Rough figures, taken from calculations and perturbed at random

{"formula": "monoclinic HfO2", "case": "Al_Hf-F_i complex", "xc": "approximate HSE06 hybrid DFT", "remark": "Al_Hf–F_i(0) can rearrange into a lower defect; Al_Hf–F_i can rearrange into a lower defect", "transition level above valence band (0/-2) [eV]": 2.33}